Throughout this document, values are a machine-learned model's estimates of what the named functional would produce, not calculations or measurements. Some random noise has been added.

ML-r2SCAN predicts the bulk-to-interface segregation energy for Se occupying one Si site at the Pd/Si(001) interface (remark: an idealized interface) to be about -2.46 eV.
Within ML-r2SCAN, the dopant segregation energy (best interface site relative to the semiconductor interior, negative if the interface is preferred) for an interstitial Pd atom sitting between the Y3Ge5 (AlB2 type with ordered vacancies) film and the Si(111) surface (remark: an idealized interface) comes to -1.0 eV.
The ML-r2SCAN value of the solute segregation energy (energy with the dopant at its preferred interface site less that with it in the semiconductor) for a single C atom replacing Si at the boundary between Si(001) and a film of Lu (remark: an idealized interface) is about -1.2 eV.
For an interstitial Fe atom placed at the Cd-on-Si(001) interface (remark: an idealized interface), the bulk-to-interface segregation energy at the ML-r2SCAN level of theory is about -0.10 eV.
The predicted interface segregation energy for substitutional B at an interface site in the BaGe6/Si(110) stack (remark: an idealized interface), using ML-r2SCAN, is about -0.2 eV.
